# Estimates from a network trained on simulations for materials that may not exist

AgAu6Fe [Amm2]
functional: ML-r2SCAN
modulus of rigidity: 22.3 GPa

Ba3SnTe2 [Immm]
functional: ML-r²SCAN+D4
modulus of rigidity: 15.2 GPa

AuMgTe3 [Pnma]
functional: ML-r²SCAN+rVV10
modulus of rigidity: 16.4 GPa

Ni3Ge [I4/mmm]
functional: ML-r2SCAN
modulus of rigidity: 80 GPa

Pd2ReCoNiB [P2/m]
functional: ML-r2SCAN
modulus of rigidity: 74 GPa

Ca2Ta3Mo2As [Pmn21]
functional: ML-r2SCAN
modulus of rigidity: 41.6 GPa

CoTi2WN5 [P3m1]
functional: ML-r2SCAN
modulus of rigidity: 104 GPa

Ce2MgIrN2 [Pmmm]
functional: ML-r2SCAN
modulus of rigidity: 61 GPa

Ti2TaO2N [Pmm2]
functional: ML-r2SCAN
modulus of rigidity: 164 GPa

BaAu3Al [Immm]
functional: ML-r2SCAN
modulus of rigidity: 19.4 GPa

Ba4CuAlSb4 [I222]
functional: ML-r²SCAN+rVV10
modulus of rigidity: 20.7 GPa

W9C [Pmn21]
functional: ML-r2SCAN
modulus of rigidity: 156 GPa